# Output of a DFT surrogate for real and hypothetical materials (not calculations)

We ran ML-r2SCAN+rVV10 on CdSc5Se8 (space group F-43m) and found that its R at λ = 450 nm is 30.1 %.
When Sn2TiC3 (space group P-3m1) is calculated with ML-r²SCAN, the R at λ = 450 nm is 43.0 %.
When Nb2 Sn1 Ta3 (space group P4/mmm) is calculated with ML-r²SCAN, the R at λ = 450 nm is 50.2 %.
When Co3 Cr2 Fe1 (space group Pma2) is calculated with ML-r²SCAN, the R at λ = 450 nm is 61.4 %.